Values estimated by a neural network for known or invented materials (not simulated directly):

ML-HSE run on K2V4SiS4O22 (No. 71) finished: estimated band gap = 2.78 eV
ML-r²SCAN run on SrSiB4 (No. 55) finished: G-modulus = 122 GPa
ML-r²SCAN run on TlBaZrTaO6 (Aem2), (100) surface finished: VBM depth below vacuum = 5.04 eV
ML-r2SCANh run on MgAlON (No. 26) finished: static εr = 7.2
ML-DD-RSH-CAM run on Cu2WS4 (I-42m), Ta on W's site (remark: further charges may be stable) finished: transition level ε(-1/0) measured from the VBM = 0.88 eV
ML-r²SCAN run on Sr8Ga2Ge (C2/m), (011) surface finished: O adsorption energy (r2SCAN) = -2.73 eV
ML-r²SCAN run on Zr3Os on amorphous Al2O3 with 4.5 O/nm² between them (remark: a learned potential made the glass) finished: W_sep (unrelaxed) = 3.04 J/m²
ML-HSE06+SOC run on InAs/In0.625Al0.1875Ga0.1875As, strained to GaSb (001) (remark: this method failed a lab check) finished: conduction band discontinuity ΔEc (positive if higher in In0.625Al0.1875Ga0.1875As) = 0.25 eV